Output of a DFT surrogate (not calculations).

A N atom occupying an O lattice site (NO) in ordered MnIn$_{0.5}$Ga$_{0.5}$O$_2$ [P-3m1, No. 164] was studied in ML-HSE06 (remark: further charges may be stable), where its transition level above valence band (+1/0) equals 0.10 eV.
Within ML-HSE06, a Sb monovacancy (VSb) in Al$_2$GeSb$_2$ [P-42$_1$m, No. 113] (remark: further charges may be stable) is found to have a transition level above valence band (+1/0) of 0.34 eV.
Within ML-r2SCAN with HSE06 band edges, a Ni atom occupying a Zn lattice site (NiZn) in Zn$_2$GaO$_2$N [Cmc2$_1$, No. 36] (remark: further charges may be stable) is found to have a transition level above valence band (+1/0) of 1.05 eV.
A Sb atom occupying a Sn lattice site (SbSn) in SnSe$_2$ [P-3m1, No. 164] was studied in ML-r2SCAN+rVV10 with HSE06 band edges (remark: further charges may be stable), where its transition level above valence band (+1/0) equals 0.80 eV.
A N atom occupying an O lattice site (NO) in Ba$_2$Sc$_2$(B$_2$O$_5$)(BO$_3$)$_2$ [C2/c, No. 15] was studied in ML-r2SCAN with HSE06 band edges (remark: further charges may be stable), where its transition level above valence band (+1/0) equals 0.61 eV.
Within ML-DD-RSH-CAM, a N monovacancy (VN) in Mg$_8$Ge$_8$As$_{12}$P$_3$N [P-1, No. 2] (remark: further charges may be stable) is found to have a transition level above valence band (+1/0) of 0.75 eV.
An O monovacancy (VO) in ScInO$_3$ [Pnma, No. 62] was studied in ML-HSE06 (remark: further charges may be stable), where its transition level above valence band (+1/0) equals 3.07 eV.
Within ML-HSE06, a W-on-Ba antisite (WBa) in Ba$_2$WO$_5$ [Cmc2$_1$, No. 36] (remark: further charges may be stable) is found to have a transition level above valence band (+1/0) of 4.06 eV.
Within ML-r2SCAN with HSE06 band edges, a La atom occupying a Ca lattice site (LaCa) in Ca$_2$SiO$_4$ [Fd-3m, No. 227] (remark: further charges may be stable) is found to have a transition level above valence band (+1/0) of 5.00 eV.
Within ML-DD-RSH-CAM, an O monovacancy (VO) in Ca$_2$LaAsO$_6$ [R3, No. 146] (remark: further charges may be stable) is found to have a transition level above valence band (+1/0) of 4.13 eV.
Within ML-r2SCAN with HSE06 band edges, a Bi monovacancy (VBi) in Ca$_8$Sn$_2$Bi$_2$O$_{17}$ [C2/c, No. 15] (remark: further charges may be stable) is found to have a transition level above valence band (+1/0) of 1.54 eV.
Within ML-DD-RSH-CAM, the Mo self-interstitial (Mo$_\text{i}$) in CuInMo$_2$O$_8$ [C2/c, No. 15] (remark: further charges may be stable) is found to have a transition level above valence band (+1/0) of 1.64 eV.
A Hf monovacancy (VHf) in MgBeHfO$_4$ [Pnma, No. 62] was studied in ML-r2SCAN with HSE06 band edges (remark: further charges may be stable), where its transition level above valence band (+1/0) equals 1.20 eV.
Ru vacancy in SrRu4O9 [P321] was studied in ML-r2SCAN with HSE06 band edges (remark: further charges may be stable), where its transition level above valence band (+1/0) equals 0.57 eV.
A F atom occupying a Se lattice site (FSe) in TeSe$_5$ [C2, No. 5] was studied in ML-r2SCAN+rVV10 with HSE06 band edges (remark: further charges may be stable), where its transition level above valence band (+1/0) equals 0.40 eV.
An O monovacancy (VO) in Ag$_2$HfGeO$_5$ [P2$_1$2$_1$2$_1$, No. 19] was studied in ML-DD-RSH-CAM (remark: further charges may be stable), where its transition level above valence band (+1/0) equals 2.22 eV.
A N atom occupying an O lattice site (NO) in monoclinic Ba$_2$BiSbO$_6$ was studied in ML-HSE06 (remark: further charges may be stable), where its transition level above valence band (+1/0) equals 0.21 eV.
Within ML-DD-RSH-CAM, a Br monovacancy (VBr) in C$_{12}$H$_{14}$BiBr$_5$N$_2$ [P2$_1$, No. 4] (remark: further charges may be stable) is found to have a transition level above valence band (+1/0) of 2.96 eV.
Within ML-r2SCAN+rVV10 with HSE06 band edges, an O atom occupying a Cl lattice site (OCl) in Be$_2$Te$_7$Cl$_6$ [Pnnm, No. 58] (remark: further charges may be stable) is found to have a transition level above valence band (+1/0) of 0.28 eV.
N on O's site in Li3SbO4 [P2/c] was studied in ML-r2SCAN with HSE06 band edges (remark: further charges may be stable), where its transition level above valence band (+1/0) equals 1.14 eV.
Within ML-HSE06, an interstitial H atom (H$_\text{i}$) in PdP$_2$ [P2$_1$/c, No. 14] (remark: further charges may be stable) is found to have a transition level above valence band (+1/0) of 0.76 eV.
A Zr atom occupying a La lattice site (ZrLa) in LaTaO$_4$ [C2/c, No. 15] was studied in ML-HSE06 (remark: further charges may be stable), where its transition level above valence band (+1/0) equals 4.86 eV.
An interstitial H atom (H$_\text{i}$) in In$_6$TeO$_{12}$ [R-3, No. 148] was studied in ML-HSE06 (remark: further charges may be stable), where its transition level above valence band (+1/0) equals 2.88 eV.
Within ML-r2SCAN+rVV10 with HSE06 band edges, a Br atom occupying a Se lattice site (BrSe) in ZnBeSe$_2$ [Cm, No. 8] (remark: further charges may be stable) is found to have a transition level above valence band (+1/0) of 3.06 eV.